Surrogate-model predictions

Formula; Space group; Case; Functional; Remark; Result
θ-Al2O3; -; Zn atom occupying an Al site beside Si replacing an Al atom; surrogate HSE06; -; binding energy in the neutral charge state 5.92 eV
HfZrO4; Pc; F on O's site next to Si on O's site, an ordered alloy; estimated HSE06; -; binding energy (positive if they attract) (F_O(+1) + Si_O(-2) → F_O–Si_O(-1)) 0.6 eV
cubic Sc2O3; -; Cu occupying one Sc site immediately neighbouring a single O vacancy; surrogate HSE06; -; binding energy (positive if they attract) (Cu_Sc(-2) + v_O(+2) → Cu_Sc–v_O(0)) 2.29 eV
diamond cubic Si; Fd-3m; nearest-neighbor pair of interstitial Si and interstitial Mn; estimated HSE06; -; binding energy (positive if they attract) (Fermi level at the valence band's top) 0.58 eV
monoclinic ZrO2; P21/c; Be_Zr-Co_i pair; ML-estimated HSE06; -; pair binding energy at total charge +1 2.61 eV
quartz-type GeO2; -; nearest-neighbor pair of interstitial cobalt and antimony in place of one germanium atom; ML-estimated HSE06; shallow levels aren't counted; +2/+1 charge-state transition energy above the VBM 3.56 eV
zinc-blende ZnSe; -; In_Zn-Zr_Zn complex; ML-predicted HSE06; -; defect-pair binding energy for In_Zn(+1) + Zr_Zn(0) → In_Zn–Zr_Zn(+1) 0.16 eV
CdTe; -; +1 state of N on the Te site paired with a Te vacancy, zinc-blende; ML-r2SCAN; -; migration barrier 1.48 eV